Estimates, from a fitted model

Columns: ML-estimated C_11 [GPa]; ML-estimated polycrystalline bulk modulus [gigapascals]
CeRhPb5 = 90, 59
Y$_{2}$Zr$_{2}$O$_{7}$ = 310, 167
Ir$_{0.91}$S$_{0.02}$Se$_{1.98}$ (Pa$\bar{3}$) = 190, 127
V$_{0.22}$Te$_{0.78}$ = 75, 37.6
GaSmP = 140, 76
IrF$_{4}$ = 72, 31.6
Zr$_{2}$Ho$_{2}$O$_{7}$ = 320, 169
Pb$_{3}$MnI$_{6}$Br$_{2}$ = 30, 18.8
BaY = 27, 18.1
CsSn$_{0.16}$Mn$_{0.84}$Br$_{3}$ (R3m) = 31, 16.5
ReZr$_{2}$ = 200, 141
CaAs4Sb12 = 90, 46.0
K$_{0.94}$Na$_{0.06}$F (Fm$\bar{3}$m) = 64, 32.0
YCoAu3 = 180, 128
Pd$_{0.22}$Ir$_{0.78}$ = 490, 305
H$_{8}$PbO$_{6}$ (R$\bar{3}$) = 47, 33.0
NaZnH3 = 40, 21.4
IrSe$_{3}$ = 170, 100
Nb$_{2}$Te$_{7}$ = 90, 46.4
Ge$_{3}$I$_{5}$ = 32, 17.8
AgCr$_{2}$K$_{3}$O$_{8}$ = 53, 34.1
Ru$_{4}$Cd$_{12}$Lu (Im$\bar{3}$) = 150, 99
MnTe3O8 = 140, 72
ONi$_{2.9}$Cu$_{0.1}$ = 260, 184
HoLiP$_{2}$O$_{7}$ = 160, 81
BMo$_{3}$ = 490, 298
Ru$_{4}$LaC$_{12}$ (Im$\bar{3}$) = 330, 196
As$_{0.9}$P$_{0.1}$ = 110, 37.8
CoB$_{2}$ = 420, 255
Yb$_{3}$K$_{2}$F$_{11}$ = 120, 58
Cr$_{2}$LiK$_{3}$O$_{8}$ = 52, 29.5
VB6 (Pm-3m) = 569, 203